Surrogate-model predictions for known or invented materials (not first-principles results)

Formula & Symmetry & Method & Highest longitudinal phonon frequency at gamma [cm-1] \\
\hline
Sr2YBiO6 & P21/c & ML-DFT (r2SCAN) & 657 \\
GeSeZn & F-43m & ML-DFT (r2SCAN) & 244 \\
MnFeSi2O6 & C2/c & ML-r2SCAN+U & 1119 \\
Ta2Ba3Li6O11 & Pmma & ML-DFT (r2SCAN) & 794 \\
Mg9In8Te18S3 & P21/c & ML-r2SCAN+rVV10 & 350 \\
orthorhombic ZnCu2SiS4 & - & ML-DFT (r2SCAN) & 535 \\
GaFe3O6 & Pna2_1 & ML-r2SCAN+U & 733 \\
ZrLuAgS4 & Imma & ML-r2SCAN+rVV10 & 352 \\
InGaCl4 & Pnma & ML-r2SCAN+rVV10 & 395 \\
TlHgS & P3m1 & ML-r2SCAN+rVV10 & 278 \\
U2B4Se3S9 & C2/c & ML-r2SCAN+rVV10 & 959 \\
CuCa2AlSe4 & I-4 & ML-DFT (r2SCAN) & 373 \\
Ga2Al2Sr3Ge3N13 & P-1 & ML-DFT (r2SCAN) & 989 \\
Sc7CoI12 & R-3 & ML-r2SCAN+rVV10 & 287 \\
ScAgSe2 & Cm & ML-r2SCAN+rVV10 & 290 \\
EuKF4 & Pnma & ML-r2SCAN+U & 465 \\